CdThRh2 in Amm2 by ML-DFT-r2SCAN -> E_coh 5.15 eV atom⁻¹
Ta3Co2SbC in P3m1 by ML-DFT-r2SCAN -> E_coh 6.54 eV atom⁻¹
C9H10ClNO3S in P-1 by ML-r2SCAN+rVV10 -> E_coh 4.71 eV atom⁻¹
Ba₂NiGe₃ in #69 by ML-DFT-r2SCAN -> E_coh 3.97 eV atom⁻¹